# Approximate values from a learned model (not simulated directly)

Mg3MoN4 [P2/c, #13], neutral vacant N site
functional: ML-r2SCAN
change of the net moment by a vacancy: 0.423 μB

Ni2RhAl [R3m], neutral Ni vacancy
functional: ML-r2SCAN
change of the net moment by a vacancy: -0.418 μB

PtAs2O6 [P-31m, #162], neutral vacant O site
functional: ML-r2SCANh
change of the net moment by a vacancy: 0.001 μB

YHfO3 [Pnma], neutral O vacancy
functional: ML-HSE06
change of the net moment by a vacancy: 0.001 μB

Rh2V5 [P63/mmc], neutral V vacancy
functional: ML-r2SCAN
change of the net moment by a vacancy: 0.259 μB

LuAl(BO3)2 [R-3c, #167], neutral vacant O site
functional: ML-r2SCAN
change of the net moment by a vacancy: 0.002 μB

LuHgHf2N2 [P63/mmc, #194], neutral vacant N site
functional: ML-r2SCAN
change of the net moment by a vacancy: 0.000 μB

AcMg6Te4 [P-6m2, #187], neutral vacant Mg site
functional: ML-r2SCAN
change of the net moment by a vacancy: 0.008 μB

K12RaY13SbS25 [P1, #1], neutral vacant S site
functional: ML-r2SCAN
change of the net moment by a vacancy: 0.004 μB

FeCoZn2 [Fm-3m, #225], neutral vacant Fe site
functional: ML-r2SCAN
change of the net moment by a vacancy: -2.197 μB

ordered Hf0.75Zr0.25N [R-3m, #166], neutral vacant N site
functional: ML-r2SCAN
change of the net moment by a vacancy: -0.002 μB

Sr2ZrTiO6 [P4mm, #99], neutral vacant O site
functional: ML-r2SCAN+U
change of the net moment by a vacancy: 0.012 μB

Y2Zn4SnO4S5 [P-4m2, #115], neutral vacant O site
functional: ML-r2SCAN
change of the net moment by a vacancy: 0.002 μB

BaPtCd [P63/mmc, #194], neutral vacant Ba site
functional: ML-r2SCAN
change of the net moment by a vacancy: 0.000 μB

La8CaTi3Ru4O24 [P-1, #2], neutral vacant O site
functional: ML-r2SCAN
change of the net moment by a vacancy: -0.015 μB

YCr3N4 [P2/c], neutral N vacancy
functional: ML-r2SCAN
change of the net moment by a vacancy: 0.954 μB

NbO(AsO4) [Pca21, #29], neutral vacant O site
functional: ML-r2SCAN
change of the net moment by a vacancy: -0.001 μB

CuVO(AsO4) [P21/m, #11], neutral vacant O site
functional: ML-r2SCAN+U
change of the net moment by a vacancy: 0.003 μB

Y5In4Te [Immm, #71], neutral vacant Te site
functional: ML-r2SCAN+rVV10
change of the net moment by a vacancy: 0.005 μB

Al2Ga3Si5Ir5 [P4/mmm], neutral Ir vacancy
functional: ML-r2SCAN
change of the net moment by a vacancy: 0.000 μB

Sc4O3(PO4)2 [P-1, #2], neutral vacant O site
functional: ML-r2SCAN+U
change of the net moment by a vacancy: -0.001 μB

C3HfO8 [P-1, #2], neutral vacant O site
functional: ML-r2SCAN+rVV10
change of the net moment by a vacancy: 0.005 μB

Mg3TlIn5Te3S8 [Cm, #8], neutral vacant Te site
functional: ML-r2SCAN+rVV10
change of the net moment by a vacancy: -0.005 μB

Zr3N4 [Cmcm, #63], neutral vacant N site
functional: ML-r2SCAN
change of the net moment by a vacancy: -0.002 μB

Li4As4PdPt3O8 [P-1, #2], neutral vacant O site
functional: ML-r2SCAN
change of the net moment by a vacancy: 0.000 μB

ScSn3 [Cmce, #64], neutral vacant Sn site
functional: ML-r2SCAN
change of the net moment by a vacancy: 0.002 μB

Hf2GeSiO8 [P-1], neutral O vacancy
functional: ML-r2SCAN
change of the net moment by a vacancy: 0.002 μB

NiGeTeO6 [P42nm, #102], neutral vacant O site
functional: ML-r2SCAN+rVV10
change of the net moment by a vacancy: 0.002 μB

LiAg3S2 [P-3m1, #164], neutral vacant Ag site
functional: ML-r2SCAN
change of the net moment by a vacancy: 0.001 μB

Ni4Ta2O9 [P-3c1], neutral O vacancy
functional: ML-r2SCAN
change of the net moment by a vacancy: 0.001 μB

Ta2AgPd3 [Pmmm, #47], neutral vacant Ag site
functional: ML-r2SCAN
change of the net moment by a vacancy: 0.000 μB

UZr2N4 [Cmcm], neutral N vacancy
functional: ML-r2SCAN
change of the net moment by a vacancy: 0.869 μB